Surrogate-model predictions (not calculations)

Calculations on Cu5O2(AsO4)2 (P-1) with ML-r2SCAN (remark: without LO-TO splitting) yield a highest zone-center phonon frequency of 854 cm⁻¹.